Surrogate-model predictions

Compound; Space group; System; Method; Migration barrier [eV]
corundum Al₂O₃; R3̄c; interstitial Se diffusion, q=0; ML-estimated r2SCAN; 1.57
La2O3; P-3m1; Nb migration by the interstitial mechanism, hexagonal, charge +3; ML-predicted HSE06; 1.87
In2O3; Ia-3; Ga migration by the interstitial mechanism, bixbyite, charge +1; ML-predicted r2SCAN; 1.25
wurtzite BeO; P6₃mc; interstitial N diffusion, q=0; surrogate r2SCAN; 1.83
hexagonal BN; P6₃/mmc; interstitial Au diffusion, q=0; ML-predicted r2SCAN; 0.24
diamond-cubic Si; Fd3̄m; interstitial Cr diffusion, q=+1; estimated HSE06; 0.75
zinc blende BAs; F4̄3m; vacancy-mediated Hf diffusion on the B sublattice, q=-4; ML-predicted r2SCAN; 3.8
CdTe; F-43m; Sn migration by the vacancy mechanism, zinc-blende, on Cd's site, paired with a vacancy of Cd, charge 0; surrogate r2SCAN; 1.43
fluorite-type CaF₂; Fm3̄m; interstitial Pd diffusion, q=0; ML-predicted r2SCAN; 0.8
GaAs; F-43m; O migration by the interstitial mechanism, zinc-blende, charge 0; estimated r2SCAN; 1.91
β-Si₃N₄; P6₃/m; interstitial B diffusion, q=+3; estimated r2SCAN; 0.64
4H-SiC; P6₃mc; interstitial P diffusion, q=+1; ML-estimated r2SCAN; 1.54
bixbyite Y₂O₃; Ia3̄; vacancy-mediated Cl diffusion on the O sublattice, q=+1; ML-estimated r2SCAN; 2.76
diamond-cubic C; Fd3̄m; interstitial Ru diffusion, q=+2; estimated HSE06; 3.21
tetragonal ZrO₂; P4₂/nmc; vacancy-mediated Cd diffusion on the Zr sublattice, q=-6; ML-predicted r2SCAN; 2.51
monoclinic HfO₂; P2₁/c; interstitial W diffusion, q=+6; estimated HSE06; 2.45
bulk 2H-WSe₂; P6₃/mmc; interstitial P diffusion, q=-1; estimated r2SCAN; 1.19
rutile GeO₂; P4₂/mnm; interstitial vanadium diffusion, q=+3; ML-estimated HSE06; 1.05
SrTiO3; I4/mcm; P migration by the interstitial mechanism, tetragonal, charge +1; surrogate HSE06; 1.29
SnO2; P42/mnm; Ge migration by the interstitial mechanism, rutile, charge +2; ML-predicted r2SCAN; 0.95
Ge; Fd-3m; W migration by the interstitial mechanism, diamond-cubic, charge +2; surrogate r2SCAN; 1.03
wurtzite GaN; P6₃mc; interstitial As diffusion, q=+5; ML-predicted r2SCAN; 1.92
MgO; Fm-3m; Ge migration by the vacancy mechanism, rock-salt, on Mg's site, paired with a vacancy of Mg, charge -2; surrogate r2SCAN; 2.24
rutile TiO₂; P4₂/mnm; interstitial Ta diffusion, q=+5; ML-estimated r2SCAN; 1.41
zinc blende ZnS; F4̄3m; interstitial Sc diffusion, q=+3; ML-HSE06; 1.42
β-Ga₂O₃; C2/m; interstitial Pd diffusion, q=+4; estimated r2SCAN; 1.36
rhombohedral LaAlO₃; R3̄c; interstitial S diffusion, q=-2; ML-estimated r2SCAN; 1.25
zinc blende ZnTe; F4̄3m; vacancy-mediated O diffusion on the Te sublattice, q=0; estimated r2SCAN; 2.03
garnet Y₃Al₅O₁₂; Ia3̄d; interstitial Ta diffusion, q=+5; ML-predicted r2SCAN; 1.79
ordered zinc blende InGaAs₂; P4̄m2; interstitial H diffusion, q=-1; ML-estimated HSE06; 0.81
bixbyite Sc₂O₃; Ia3̄; interstitial Ag diffusion, q=+2; ML-estimated r2SCAN; 1.51
orthorhombic Si₂N₂O; Cmc2₁; interstitial Mn diffusion, q=+3; surrogate HSE06; 0.6